Compound & Space group & Method & Result \\
\hline
Fr(PuO$_{2}$)$_{2}$(C$_{2}$O$_{4}$)$_{2}$(OH)·H$_{2}$O & P2$_{1}$/m & ML-r²SCAN+U & hole effective mass m$_{p}$* 15.8 m0 \\
SnBiLaS$_{5}$ & Pnnm & ML-HSE06 with spin-orbit coupling where it matters, averaged at 300 K, over all directions & avg. m$_{h}$* at the HSE06 level 0.95 m0 \\
AgTeF$_{5}$ & Cc & ML-r2SCAN meta-GGA & hole effective mass m$_{p}$* 11.0 m0 \\
FrTl2InCl6 & P21212 & ML-r²SCAN+rVV10 & hole effective mass m$_{p}$* 2.03 m0 \\
AlZr$_{3}$Y$_{3}$O$_{12}$ & P1 & ML-r2SCAN meta-GGA & hole effective mass m$_{p}$* 4.9 m0 \\
La$_{3}$In$_{2}$TeIr$_{3}$S$_{14}$ & P$\bar{1}$ & ML-r2SCAN meta-GGA & hole effective mass m$_{p}$* 2.08 m0 \\
ZrRb$_{2}$Te$_{3}$O$_{12}$ & R$\bar{3}$m & ML-r2SCAN meta-GGA & hole effective mass m$_{p}$* 2.95 m0 \\
CaBa$_{2}$As$_{2}$ & Ibam & ML-r²SCAN+rVV10 & hole effective mass m$_{p}$* 0.57 m0 \\
RbSb3S5 & P21/c & ML-r²SCAN+rVV10 & hole effective mass m$_{p}$* 1.87 m0 \\
Ru$_{2}$SnZrBa$_{4}$O$_{12}$ & P2 & ML-r²SCAN+U & hole effective mass m$_{p}$* 4.6 m0 \\
TiGa$_{7}$O$_{12}$ & P1 & ML-r²SCAN+U & hole effective mass m$_{p}$* 17.7 m0 \\
Mg7Hg6ReTe14 & R3 & ML-r²SCAN+rVV10 & hole effective mass m$_{p}$* 1.70 m0 \\